Predictions of a model fitted to DFT for materials that may not exist (not calculations):

We ran ML-r²SCAN on La5GeS5 in C2/m and found that its phonon-limited resistivity at 300 K is 42.6 μΩ cm.

We ran an ML model of the study of adsorption in HSE06+D4 (starting from r2SCAN's structures) on a (1-11)-oriented surface of Cu23ZnAs7PoS32 in P1, triclinic and found that its adsorption energy of CO by HSE06+D4 is -0.79 eV.